A fitted model's guesses for materials that may not exist (not first-principles results)

crystal; space group; system; theory; ionization energy [eV]
tetragonal BeK₃H₅; I4/mcm; (001) face; ML-r2SCAN meta-GGA; 3.98